Values estimated by a neural network

According to ML-r²SCAN with HSE06's shift, amorphous Ge30P9Te36As25 (remark: a learned potential made the glass; this method failed a lab check) has an estimated optical band gap (Tauc) of 0.5 eV.

According to ML-r²SCAN with HSE06's shift, melt-quenched amorphous Hf-Si-Sr-O-N (cation ratio Hf:Si:Sr = 66:18:16, N/(N+O) = 0.83) (remark: a learned potential made the glass; this method failed a lab check) has an estimated optical band gap (Tauc) of 3.0 eV.

At the ML-r²SCAN with HSE06's shift level, melt-quenched amorphous hafnium germanium oxide (Ge/(Hf+Ge) = 0.14) (remark: a learned potential made the glass; this method failed a lab check) shows an estimated optical band gap (Tauc) of 5.3 eV.

According to ML-r²SCAN with HSE06's shift, amorphous Ge22Sb19Te59 (remark: a learned potential made the glass; this method failed a lab check) has an estimated optical band gap (Tauc) of 0.6 eV.

At the ML-r²SCAN with HSE06's shift level, amorphous Al60Ti27Hf13 oxide (remark: a learned potential made the glass; this method failed a lab check) shows an estimated optical band gap (Tauc) of 4.4 eV.

At the ML-r²SCAN with HSE06's shift level, amorphous Si63Ni28Ba9 oxide (remark: a learned potential made the glass; this method failed a lab check) shows an estimated optical band gap (Tauc) of 5.3 eV.

At the ML-r²SCAN with HSE06's shift level, melt-quenched amorphous tin titanium oxide (Ti/(Sn+Ti) = 0.18) (remark: a learned potential made the glass; this method failed a lab check) shows an estimated optical band gap (Tauc) of 2.9 eV.

At the ML-r²SCAN with HSE06's shift level, melt-quenched amorphous Hf0.44Ti0.37Al0.19Ox (remark: a learned potential made the glass; this method failed a lab check) shows an estimated optical band gap (Tauc) of 4.3 eV.